## monoclinic La$_{6}$SbN$_{3}$Se$_{2}$ in C2/m
ML-r2SCAN+rVV10 results
E$_{coh}$: 5.81 eV atom⁻¹

## Cs2InAsSe in Ima2
ML-r2SCAN+rVV10 results
E$_{coh}$: 2.91 eV atom⁻¹

## tetragonal TlCo$_{2}$Te$_{2}$ in I4/mmm
ML-r2SCAN results
E$_{coh}$: 3.25 eV atom⁻¹

## cubic Ta$_{2}$NbRe in Fm-3m
ML-r2SCAN results
E$_{coh}$: 7.74 eV atom⁻¹

## trigonal Cr$_{2}$SnSe$_{3}$ in P-3m1
ML-r2SCAN results
E$_{coh}$: 3.57 eV atom⁻¹

## orthorhombic FeRu$_{3}$O$_{8}$ in Immm
ML-r2SCAN results
E$_{coh}$: 5.13 eV atom⁻¹

## monoclinic La$_{6}$Sc$_{3}$In$_{2}$GaO$_{18}$ in P2$_{1}$/c
ML-r2SCAN results
E$_{coh}$: 6.48 eV atom⁻¹

## CeUO5 in C2/c
ML-r2SCAN results
E$_{coh}$: 6.81 eV atom⁻¹